Estimates for ideal, clean interfaces

compound  method  remark  interface separation energy [J m-2]
TiTe2 (0001) on top of Hf2Si (001)  ML-estimated r2SCAN+rVV10  -  2.1
ZrSi2 (010) on top of ZrAl3 (001)  ML-estimated r2SCAN+rVV10  -  3
Cmcm Nb2B3(010) on R-3m MgAl2Se4(0001)  ML-estimated r2SCAN+rVV10  this method failed a lab check: work of separation  1.1
AlGaAs2 (001) [zincblende (100)] on top of ThOTe (001)  ML-estimated r2SCAN+rVV10  -  0.5
Cs2PtC2 (11-20) on top of Te2O5 (001)  ML-estimated r2SCAN+rVV10  -  1.2
TiGe2 (111) on top of Ge3N4 (10-10)  ML-estimated r2SCAN+rVV10  this method failed a lab check: work of separation  2.7
TaIr3 (110) on top of ScRh3 (111)  ML-estimated r2SCAN+rVV10  -  4.6
Cmcm TaB(111) on Fm-3m TaC(100)  ML-estimated r2SCAN+rVV10  -  3.1
NiMnSb (111) on top of Bi2Se3 (0001)  ML-estimated r2SCAN+rVV10  this method failed a lab check: work of separation  1.6
TaN (10-11) (P-62m) on top of HfB12 (110)  ML-estimated r2SCAN+rVV10  -  3.9
TbZn (100) on top of CoB (210)  ML-estimated r2SCAN+rVV10  -  3.6
ZrTe5 (010) on top of TiSi2 (111) (Fddd)  ML-estimated r2SCAN+rVV10  -  0.5
TaSb2 (20-1) on top of CaCl2 (010)  ML-estimated r2SCAN+rVV10  this method failed a lab check: work of separation  0.2
ZrRh3 (100) on top of PbSe (100)  ML-estimated r2SCAN+rVV10  this method failed a lab check: work of separation  2.3
Xe (111) on top of BaBr2 (001)  ML-estimated r2SCAN+rVV10  -  0.1
NbAs (101) on top of Nb2B3 (010)  ML-estimated r2SCAN+rVV10  -  3.5
Fm-3m NdTe(100) on Pm-3n Cr3Si(100)  ML-estimated r2SCAN+rVV10  -  2.6
BaMoO3 (110) on top of Ta (100)  ML-estimated r2SCAN+rVV10  -  3
Pm-3n Nb3Au(111) on P-62m Pd2Si(0001)  ML-estimated r2SCAN+rVV10  -  3.8
Nb3Se4 (10-10) on top of Ni2Si (100)  ML-estimated r2SCAN+rVV10  -  1.9
Au (111) on top of trigonal GeO2 (01-11)  ML-estimated r2SCAN+rVV10  this method failed a lab check: work of separation  1.3
Bi2Ru2O7 (100) on top of Co2Si (001)  ML-estimated r2SCAN+rVV10  -  2.2
MgRh2O4 (100) on top of ZnIn2Te4 (100)  ML-estimated r2SCAN+rVV10  -  1.5
FeCo (110) on top of BaPd (010)  ML-estimated r2SCAN+rVV10  -  1.5